ML estimates (not first-principles results):

ML-r²SCAN+rVV10 and r²SCAN predicts that ScOCl (space group Pmmn) has a conduction-band polaron binding energy of 240 meV.
ML-r²SCAN+rVV10 predicts that cubic ErMg(100) on a hexagonal MoP(10-10) substrate has a Φ(ErMg) − Φ(MoP) of -2.3 eV.